{"compound": "PbZrO3/PbZr0.75Hf0.25O3 on PbZr0.75Sn0.25O3(001)", "method": "an ML model of a dielectric-dependent hybrid + SOC", "remark": "this method failed a lab check", "valence band lineup (PbZrO₃ measured from PbZr₀.₇₅Hf₀.₂₅O₃) [eV]": 0.01}
{"compound": "junction between KTaₓNb₁₋ₓO₃ (x = 0.5) and LaₓY₁₋ₓScO₃ (x = 0.5) on BaTiO₃(001)", "method": "an ML model of a dielectric-dependent hybrid + SOC", "remark": "this method failed a lab check", "valence band lineup (KTa₀.₅Nb₀.₅O₃ measured from La₀.₅Y₀.₅ScO₃) [eV]": 0.04}
{"compound": "junction between KTaO₃ and KTaₓSb₁₋ₓO₃ (x = 0.75) on NaNbO₃(001)", "method": "an ML model of a dielectric-dependent hybrid + SOC", "remark": "this method failed a lab check", "valence band lineup (KTaO₃ measured from KTa₀.₇₅Sb₀.₂₅O₃) [eV]": 0.21}
{"compound": "junction between β-(AlₓIn₁₋ₓ)₂O₃ (x = 0.75) and β-AlInₓGa₁₋ₓO₃ (x = 0.25) on β-Al₀.₅Ga₁.₅O₃(010)", "method": "an ML model of a dielectric-dependent hybrid + SOC", "remark": "this method failed a lab check", "valence band lineup (β-Al₁.₅In₀.₅O₃ measured from β-AlIn₀.₂₅Ga₀.₇₅O₃) [eV]": -0.15}
{"compound": "junction between SrₓPb₁₋ₓTiO₃ (x = 0.5) and PbSnₓTi₁₋ₓO₃ (x = 0.25) on BiSc₀.₇₅In₀.₂₅O₃(001)", "method": "an ML model of a dielectric-dependent hybrid + SOC", "remark": "this method failed a lab check", "valence band lineup (Sr₀.₅Pb₀.₅TiO₃ measured from PbSn₀.₂₅Ti₀.₇₅O₃) [eV]": 0.05}
{"compound": "junction between β-AlGaO₃ and β-AlₓIn₁₋ₓGaO₃ (x = 0.75) on β-Al₀.₅Ga₁.₅O₃(2̄01)", "method": "an ML model of a dielectric-dependent hybrid + SOC", "remark": "this method failed a lab check", "valence band lineup (β-AlGaO₃ measured from β-Al₀.₇₅In₀.₂₅GaO₃) [eV]": -0.28}
{"compound": "junction between PbTiO₃ and LaAlₓY₁₋ₓO₃ (x = 0.5) on SrZr₀.₇₅Sn₀.₂₅O₃(001)", "method": "an ML model of a dielectric-dependent hybrid + SOC", "remark": "this method failed a lab check", "valence band lineup (PbTiO₃ measured from LaAl₀.₅Y₀.₅O₃) [eV]": 1.09}
{"compound": "junction between YLuO₃ and BaₓSr₁₋ₓHfO₃ (x = 0.5) on KNbO₃(001)", "method": "an ML model of a dielectric-dependent hybrid + SOC", "remark": "this method failed a lab check", "valence band lineup (YLuO₃ measured from Ba₀.₅Sr₀.₅HfO₃) [eV]": 0.85}
{"compound": "SrSn0.25Ti0.75O3/LaInO3 on LaScO3(001)", "method": "an ML model of a dielectric-dependent hybrid + SOC", "remark": "this method failed a lab check", "valence band lineup (SrSn₀.₂₅Ti₀.₇₅O₃ measured from LaInO₃) [eV]": 0.00}
{"compound": "junction between KₓAg₁₋ₓNbO₃ (x = 0.5) and Ba₀.₅Ca₀.₅Hf₀.₇₅Ge₀.₂₅O₃ on PbHfO₃(001)", "method": "an ML model of a dielectric-dependent hybrid + SOC", "remark": "this method failed a lab check", "valence band lineup (K₀.₅Ag₀.₅NbO₃ measured from Ba₀.₅Ca₀.₅Hf₀.₇₅Ge₀.₂₅O₃) [eV]": 0.81}
{"compound": "junction between β-AlInₓGa₁₋ₓO₃ (x = 0.25) and β-Al₁.₅In₀.₂₅Ga₀.₂₅O₃ on β-Ga₂O₃(001)", "method": "an ML model of a dielectric-dependent hybrid + SOC", "remark": "this method failed a lab check", "valence band lineup (β-AlIn₀.₂₅Ga₀.₇₅O₃ measured from β-Al₁.₅In₀.₂₅Ga₀.₂₅O₃) [eV]": 0.16}
{"compound": "junction between β-(AlₓGa₁₋ₓ)₂O₃ (x = 0.375) and β-(AlₓGa₁₋ₓ)₂O₃ (x = 0.75) on β-Ga₂O₃(2̄01)", "method": "an ML model of a dielectric-dependent hybrid + SOC", "remark": "this method failed a lab check", "valence band lineup (β-Al₀.₇₅Ga₁.₂₅O₃ measured from β-Al₁.₅Ga₀.₅O₃) [eV]": 0.25}
{"compound": "junction between SrₓPb₁₋ₓTiO₃ (x = 0.5) and PbHfₓTi₁₋ₓO₃ (x = 0.5) on AgNbO₃(001)", "method": "an ML model of a dielectric-dependent hybrid + SOC", "remark": "this method failed a lab check", "valence band lineup (Sr₀.₅Pb₀.₅TiO₃ measured from PbHf₀.₅Ti₀.₅O₃) [eV]": 0.05}
{"compound": "junction between β-AlₓIn₁₋ₓGaO₃ (x = 0.5) and β-Al₀.₅In₀.₂₅Ga₁.₂₅O₃ on β-Ga₂O₃(2̄01)", "method": "an ML model of a dielectric-dependent hybrid + SOC", "remark": "this method failed a lab check", "valence band lineup (β-Al₀.₅In₀.₅GaO₃ measured from β-Al₀.₅In₀.₂₅Ga₁.₂₅O₃) [eV]": 0.25}
{"compound": "junction between KₓNa₁₋ₓTaO₃ (x = 0.5) and BaₓPb₁₋ₓTiO₃ (x = 0.5) on GdScO₃(001)", "method": "an ML model of a dielectric-dependent hybrid + SOC", "remark": "this method failed a lab check", "valence band lineup (K₀.₅Na₀.₅TaO₃ measured from Ba₀.₅Pb₀.₅TiO₃) [eV]": -1.01}
{"compound": "junction between LaScO₃ and K₀.₅Na₀.₅Ta₀.₅Sb₀.₅O₃ on SrTiO₃(001)", "method": "an ML model of a dielectric-dependent hybrid + SOC", "remark": "this method failed a lab check", "valence band lineup (LaScO₃ measured from K₀.₅Na₀.₅Ta₀.₅Sb₀.₅O₃) [eV]": 0.67}